formula; space group; case; functional; remark; result
Tl2CuAsO4; No. 1; interstitial Sc atom; an ML model of the study of a defect (r2SCAN, against HSE06's band edges); further charges may be stable; defect's formation energy in mid-gap, under the growth that favours it 4.6 eV
ZrRu on O-terminated diamond(111); -; -; ML-r2SCAN; -; interface energy -5.7 J/m²
amorphous S75Sc17Al8 oxynitride with 17% N; -; -; ML-r2SCAN; a learned potential made the glass; predicted gap with tail states 3.2 eV
Cu3VTe4 (copper vanadium telluride); No. 215; C at the Te position; ML-r2SCAN+rVV10 with HSE06 band edges; further charges may be stable; transition level above valence band (0/-1) 0.2 eV